Estimated by a model fitted to DFT

Calculations on a defect pair of an interstitial nickel atom and an interstitial hydrogen atom in 4H-carborundum with estimated HSE06 hybrid DFT yield a binding energy (energy cost of separating the pair) for (Hᵢ-Niᵢ) (q = +2) from Hᵢ (q = +1) + Niᵢ (q = +1) of -0.19 eV.
Calculations on a defect pair of an interstitial nitrogen atom and hafnium on the gallium site in zinc-blende gallium monoarsenide in F-43m, cubic with surrogate HSE06 hybrid DFT yield a binding energy (energy cost of separating the pair) for (Hf_{Ga}-Nᵢ) (q = 0) from Hf_{Ga} (q = +1) + Nᵢ (q = -1) of 0.93 eV.
Calculations on a defect pair of titanium on the gallium site and sulfur on the nitrogen site in wurtzite gallium mononitride with ML-estimated HSE06 hybrid DFT yield a binding energy (energy cost of separating the pair) for (S_{N}-Ti_{Ga}) (q = +1) from S_{N} (q = +1) + Ti_{Ga} (q = 0) of 0.29 eV.
Calculations on interstitial F next to interstitial K in α-quartz SiO2 in P3221 with ML-HSE06 hybrid DFT yield a binding energy (energy cost of separating the pair) for neutral pair from neutral constituents of 6.95 eV.
With estimated HSE06 hybrid DFT, we obtain for a defect pair of yttrium on the indium site and molybdenum on the indium site in c-diindium trioxide a binding energy (energy cost of separating the pair) for (Mo_{In}-Y_{In}) (q = +1) from Mo_{In} (q = +1) + Y_{In} (q = 0) of 0.05 eV.
Calculations on a defect pair of scandium on the hafnium site and beryllium on the hafnium site in monoclinic hafnium(IV) oxide with surrogate HSE06 hybrid DFT yield a binding energy (energy cost of separating the pair) for neutral pair from neutral constituents of 1.09 eV.
With ML-HSE06 hybrid DFT, we obtain for a vacancy of Ga next to interstitial Li in β-Ga2O3 in C2/m a binding energy (energy cost of separating the pair) for Fermi energy at the conduction band edge of 2.84 eV.